Machine-learning estimates, not calculations

{"compound": "cubic zinc gallate (100) deposited on tetragonal magnesium silicon arsenide (101)", "method": "ML-estimated r2SCAN+rVV10", "work of separation [J/m²]": 1.75}